Calculated results with some random noise added

compound  symmetry  system  theory  remark  result
sapphire (Al2O3)  -  yttrium substituting for aluminum complexed with yttrium substituting for aluminum (Y_{Al}–Y_{Al})  approximate HSE06 hybrid DFT  -  donor ionization energy (0/+1) 7.5 eV
hexagonal La2O3  -  silicon substituting for lanthanum complexed with silicon substituting for lanthanum (Si_{La}–Si_{La})  approximate HSE06 hybrid DFT  -  trap depth E_c − E_t (0/+2) 1 eV
monoclinic HfO2  P21/c  aluminum substituting for hafnium complexed with nitrogen substituting for oxygen (Al_{Hf}–N_{O})  approximate HSE06 hybrid DFT  -  trap depth E_c − E_t (-2/+2) 3.12 eV
h-BN  P63/mmc  beryllium substituting for boron complexed with beryllium substituting for boron (Be_{B}–Be_{B})  approximate HSE06 hybrid DFT  -  donor ionization energy (0/+1) 5.59 eV
ordered Hf0.5Zr0.5O2  Pc  strontium substituting for hafnium (Sr_{Hf}), alloy in an ordered configuration  approximate HSE06 hybrid DFT  -  trap depth E_c − E_t (-2/0) 4.46 eV
sinoite (Si2N2O)  -  carbon substituting for nitrogen complexed with a nitrogen-site vacancy (C_{N}–V_{N})  approximate HSE06 hybrid DFT  C_N–v_N(+1) can rearrange into a lower defect; C_N–v_N(0) can rearrange into a lower defect; C_N–v_N can rearrange into a lower defect  donor ionization energy (0/+1) 5.16 eV
AlN  -  boron substituting for aluminum complexed with gallium substituting for aluminum (B_{Al}–Ga_{Al})  approximate HSE06 hybrid DFT  -  donor ionization energy (0/+1) 4.6 eV
alpha-quartz SiO2  -  carbon substituting for silicon complexed with the copper interstitial (C_{Si}–Cu_{i})  approximate HSE06 hybrid DFT  the host may rearrange around C_Si–Cu_i(-1); C_Si–Cu_i can rearrange into a lower defect  trap depth E_c − E_t (-1/0) 2.44 eV
2H-MoS2  P63/mmc  Cl on S's site next to a vacancy of S  approximate HSE06 hybrid DFT  -  trap depth E_c − E_t (-1/0) 0.49 eV
4H-SiC  -  boron substituting for carbon complexed with fluorine substituting for carbon (B_{C}–F_{C})  approximate HSE06 hybrid DFT  -  trap depth E_c − E_t (0/+2) 2.03 eV
wurtzite GaN  P63mc  Al on Ga's site next to As on N's site  approximate HSE06 hybrid DFT  -  trap depth E_c − E_t (+1/+2) 3.44 eV